Surrogate-model predictions

crystal & method & remark & work of separation per unit area [J/m2] \\
\hline
Ag2F(10-10) [P-3m1]/BiO2(111) [C2/c] interface & ML-predicted r2SCAN+rVV10 & this method failed a lab check: work of separation & 1.18 \\
Ir3Si(001) [I4/mcm]/WP2(010) [Cmc21] interface & ML-predicted r2SCAN+rVV10 & - & 3.38 \\
Au(111) [Fm-3m]/TaAs(101) [I41md] interface & ML-predicted r2SCAN+rVV10 & - & 2.51 \\
RuAl(100) [Pm-3m]/CoSi(100) [P213] interface & ML-predicted r2SCAN+rVV10 & - & 5.05 \\
Ta2GaC(0001) [P63/mmc]/Nb3Te(110) [Pm-3n] interface & ML-predicted r2SCAN+rVV10 & - & 4.65 \\
P63/mmc CuS(0001) on I4/mcm Mo5Si3(110) & ML-predicted r2SCAN+rVV10 & - & 3.04 \\
NbN(100) [Fm-3m]/Pd3Sn(100) [Pm-3m] interface & ML-predicted r2SCAN+rVV10 & - & 2.58 \\
CaSe(100) [Fm-3m]/TeO3(10-11) [R-3c] interface & ML-predicted r2SCAN+rVV10 & - & 1.55 \\
CsHgF3(110) [Pm-3m]/Rb2Se(110) [Fm-3m] interface & ML-predicted r2SCAN+rVV10 & - & 0.82 \\
PdCu3(100) [Pm-3m]/CuAu(001) [P4/mmm] interface & ML-predicted r2SCAN+rVV10 & - & 3.52 \\
P63/mmc Tm(0001) on P63mc PbI2(0001) [4H polytype] & ML-predicted r2SCAN+rVV10 & this method failed a lab check: work of separation & 1.38 \\
P42/ncm AuI(001) on P-4m2 Si3Ge(210) [diamond structure (310)] & ML-predicted r2SCAN+rVV10 & - & 0.4 \\
K3Bi(0001) [P63/mmc]/La2O2S(0001) [P-3m1] interface & ML-predicted r2SCAN+rVV10 & - & 0.29 \\
P-3m1 SiTe2(01-11) on Fm-3m Cu(100) & ML-predicted r2SCAN+rVV10 & - & 1.75 \\
PrHg(110) [Pm-3m]/Ru(10-10) [P63/mmc] interface & ML-predicted r2SCAN+rVV10 & - & 3.54 \\
Pm-3m YPt3(110) on P63/mmc Os(0001) & ML-predicted r2SCAN+rVV10 & - & 4.49 \\
C2/m TaTe2(20-1) on I4/mmm TiAl3(112) & ML-predicted r2SCAN+rVV10 & - & 0.89 \\
YbHg(111) [Pm-3m]/Ta5N6(0001) [P63/mcm] interface & ML-predicted r2SCAN+rVV10 & - & 2.8 \\
Pnma Na2S5(110) on Fd-3m MgAl2O4(110) & ML-predicted r2SCAN+rVV10 & - & 0.77 \\
P63/mcm Sc5Ge3(10-11) on R-3m Sr2NI(10-14) & ML-predicted r2SCAN+rVV10 & this method failed a lab check: work of separation & 1.28 \\
LaSe(100) [Fm-3m]/BiSe2(10-1) [C2/m] interface & ML-predicted r2SCAN+rVV10 & this method failed a lab check: work of separation & 1.75 \\
Ir(111) [Fm-3m]/Cu(110) [Fm-3m] interface & ML-predicted r2SCAN+rVV10 & - & 3.87 \\
Cs(100) [Im-3m]/Pa(110) [I4/mmm] interface & ML-predicted r2SCAN+rVV10 & - & 0.68 \\
ThRh3(111) [Pm-3m]/NiCl2(0001) [R-3m] interface & ML-predicted r2SCAN+rVV10 & this method failed a lab check: work of separation & 0.56 \\